Surrogate-model predictions

| Crystal | Functional | Remark | W_sep [J/m²] |
|---|---|---|---|
| MgSe2(100) (Pa-3) with a RbCaF3(100) (Pm-3m) overlayer | ML-estimated r²SCAN+rVV10 | - | 0.56 |
| BaCu4S3(010) (Cmcm) with a Pt2Te3(0001) (R-3m) overlayer | ML-estimated r²SCAN+rVV10 | this method failed a lab check: work of separation | 0.41 |
| Tm(10-10) (P6_3/mmc) with a Ta5Si3(101) (I4/mcm) overlayer | ML-estimated r²SCAN+rVV10 | - | 3.48 |
| Mo2B(211) (I4/mcm) with a PdCu3(100) (Pm-3m) overlayer | ML-estimated r²SCAN+rVV10 | - | 3.86 |
| P63/mmc Zn(10-10) on P42/nmc ZrO2(100) | ML-estimated r²SCAN+rVV10 | this method failed a lab check: work of separation | 0.85 |
| SrMg2Sb2(0001) (P-3m1) with a Nb(111) (Im-3m) overlayer | ML-estimated r²SCAN+rVV10 | this method failed a lab check: work of separation | 2.51 |
| ZnS(110) (F-43m) with a Ru2Si(010) (Pnma) overlayer | ML-estimated r²SCAN+rVV10 | this method failed a lab check: work of separation | 1.73 |
| La(001) on a Na2O(110) (antifluorite structure) substrate | ML-estimated r²SCAN+rVV10 | this method failed a lab check: a work of adhesion's change between two substrates | 1.36 |
| AlNbO4(001) (C2/m) with an YSi2(103) (I4_1/amd) overlayer | ML-estimated r²SCAN+rVV10 | this method failed a lab check: work of separation | 0.5 |
| P4/nmm LiOH(001) on P63/mmc MoSe2(0001) | ML-estimated r²SCAN+rVV10 | - | 0.21 |
| ZnF2(110) (P4_2/mnm) with a V3S(110) (I-42m) overlayer | ML-estimated r²SCAN+rVV10 | this method failed a lab check: work of separation | 1.34 |
| Ir(111) (Fm-3m) with a ZrN(100) (Fm-3m) overlayer | ML-estimated r²SCAN+rVV10 | - | 3.73 |
| MoN(10-11) (P6_3mc) with an Al(111) (Fm-3m) overlayer | ML-estimated r²SCAN+rVV10 | - | 3.09 |
| Pm-3n V3Ge(111) on Cmcm HfTe5(010) | ML-estimated r²SCAN+rVV10 | - | 1.99 |
| Pt2Ge3(100) (Pnma) with a Nb3S4(10-10) (P6_3/m) overlayer | ML-estimated r²SCAN+rVV10 | - | 1.9 |
| P4/mmm Ba2Nb5O9(001) on Pm-3m YB6(111) | ML-estimated r²SCAN+rVV10 | - | 1.01 |
| ThRh3(111) (Pm-3m) with a Pt(111) (Fm-3m) overlayer | ML-estimated r²SCAN+rVV10 | - | 4 |
| InAs(100) (F-43m) with an AgLaOS(001) (P4/nmm) overlayer | ML-estimated r²SCAN+rVV10 | - | 1.6 |
| BeO(0001)B (P6_3mc) with a BaMg2Sb2(0001) (P-3m1) overlayer | ML-estimated r²SCAN+rVV10 | - | 1.07 |
| NbSb2(20-1) (C2/m) with a Nb3Sn(100) (Pm-3n) overlayer | ML-estimated r²SCAN+rVV10 | - | 2.61 |
| InSb(100) (F-43m) with a BaSnO3(100) (Pm-3m) overlayer | ML-estimated r²SCAN+rVV10 | - | 1.14 |
| P4/mmm TiAl(110) on I4/mmm Sr4P2O(101) | ML-estimated r²SCAN+rVV10 | this method failed a lab check: work of separation | 1.18 |
| BaSnO3(100) (Pm-3m) with a KInTe2(110) (I4/mcm) overlayer | ML-estimated r²SCAN+rVV10 | - | 0.91 |
| RbAu(110) (Pm-3m) with a GeO2(110) (P4_2/mnm) overlayer | ML-estimated r²SCAN+rVV10 | - | 0.74 |